LuSb3Te6 (R3m) by ML-HSE06 with spin-orbit coupling where it matters → average electron effective mass 0.28 m_e
Sm3ZnIn3CS8 (P63, no. 173) by ML-r²SCAN → average electron effective mass 0.98 m_e
Rb9Np3Sn2W4O30 (C2/m, no. 12) by ML-r²SCAN → average electron effective mass 11.5 m_e
C5H22B11NAs (P-1, no. 2) by ML-r2SCAN+rVV10 → average electron effective mass 6.2 m_e
Y3CuSiSe7 (P63, no. 173) by ML-r2SCAN+rVV10 → average electron effective mass 0.69 m_e
CoCuGe6O11F7 (C2221, no. 20) by ML-r2SCAN+U → average electron effective mass 19.6 m_e
Mn12H9CdI2N3 (P-1, no. 2) by ML-r2SCAN+rVV10 → average electron effective mass 2.28 m_e
ZnScGaO4 (P4322) by ML-r2SCAN+rVV10 → average electron effective mass 0.37 m_e
Pb5Ta4O15 (P-3c1, no. 165) by ML-r²SCAN → average electron effective mass 1.14 m_e
CsCeTa2O7 (P4/mmm, no. 123) by ML-r2SCAN+U → average electron effective mass 0.60 m_e
Y7ScAs2O15 (R-3m, no. 166) by ML-r²SCAN → average electron effective mass 1.36 m_e
AgMgScSe3 (R3m) by ML-r²SCAN → average electron effective mass 1.04 m_e